Predictions of a model fitted to DFT for possibly hypothetical materials (not calculations)

Compound, Symmetry, Theory, Worst-axis ρ_0λ [×10⁻¹⁶ Ω m²]
Ca3MgCu3, P21/m, ML-DFT (r2SCAN), 25
AgIr4, Imma, ML-DFT (r2SCAN), 13
SrZr2SbF12, Cmmm, ML-DFT (r2SCAN), 464
Sr8InN2, C2/m, ML-r²SCAN+rVV10, 98
Sr6Cu12Ni6TeSe2, P3m1, ML-DFT (r2SCAN), 120
Ag3Au4Si2, P-62m, ML-DFT (r2SCAN), 20
DyGaSb2, P4/nmm, ML-DFT (r2SCAN), 81
LaGeP2, C2/m, ML-r²SCAN+rVV10, 434
LaYCu3P4Pd, Cmcm, ML-DFT (r2SCAN), 73
Nb2Te3S, P3m1, ML-r²SCAN+rVV10, 198
Zn3Ni3PtRh, P6/mmm, ML-DFT (r2SCAN), 16
YAgGe2, P4/mmm, ML-DFT (r2SCAN), 13
Zr2RuSi8, P4/mmm, ML-DFT (r2SCAN), 22
Ni2RhPt3, Cmmm, ML-DFT (r2SCAN), 8
GeW2O6, Pm, ML-DFT (r2SCAN), 456
Sr2PtAu, Amm2, ML-DFT (r2SCAN), 31